The (001) surface of WZnCo2 (Cmcm) was studied in ML-DFT (r2SCAN), where its work function equals 4.80 eV.

Within ML-DFT (r2SCAN), the neutral gallium vacancy (V_Ga) in intermetallic CaAg11Ga (C2/m, #12) (Ga-rich growth conditions) is found to have a defect formation energy of 1.09 eV.